| crystal | symmetry | case | method | remark | result |
|---|---|---|---|---|---|
| a-(ZrO2)0.71(Ta2O5)0.29 | - | - | ML-r2SCAN+rVV10 | a learned potential made the glass | density 6.71 g/cc |
| YAl3Se6 (yttrium aluminum selenide) | P-31c | (20-21) slab | ML-r2SCAN | - | surface energy γ 0.34 J/m² |
| Al2CaSiO6 | C2/c | - | ML-r2SCAN | - | effective mass of electrons 0.47 m₀ |
| β-AlIn0.25Ga0.75O3/β-AlIn0.5Ga0.5O3 on β-In0.25Ga1.75O3(−201) | - | - | an ML model of a dielectric-dependent hybrid + spin-orbit coupling | this method failed a lab check | valence band offset E_v(β-AlIn0.25Ga0.75O3) − E_v(β-AlIn0.5Ga0.5O3) -0.23 eV |
| CdCu3Si4O12 | Im-3 | neutral missing oxygen atom (v_O), O-rich growth conditions | ML-r2SCAN | - | E_form 4.29 eV |
| Fe3Tl2Ba4O8Se2 | I4/mmm | - | ML-HSE06 | - | estimated VBM–CBM gap 1.30 eV |
| GaN with an amorphous Ba0.7Sc0.3O1.15 overlayer | - | - | ML-r2SCAN with hybrid band edges | a learned potential made the glass; this method failed a lab check | CBO (Ba0.7Sc0.3O1.15 relative to GaN) 1.23 eV |
| TiFe2Pt9 intermetallic | P4/mmm | - | ML-r2SCAN | - | plasma frequency 3.36 eV |
| C4H5N3O2 | P2_1/c | - | ML-r2SCAN | - | elastic shear modulus 6.9 GPa |
| Au3AlO6 | Cmc21 | - | ML-r2SCAN+rVV10 | without LO-TO splitting | highest-frequency Γ mode without LO–TO splitting 828 1/cm |
| a-(B2O3)0.66(Y2O3)0.34 | - | - | ML-r2SCAN with HSE06's shift | a learned potential made the glass; this method failed a lab check | estimated E_Tauc 6.63 eV |
| junction between YxBi1−xScO3 (x = 0.5) and LaxY1−xScO3 (x = 0.5) (substrate: PrScO3(001)) | - | - | an ML model of a dielectric-dependent hybrid + spin-orbit coupling | this method failed a lab check | valence band offset E_v(Y0.5Bi0.5ScO3) − E_v(La0.5Y0.5ScO3) 0.85 eV |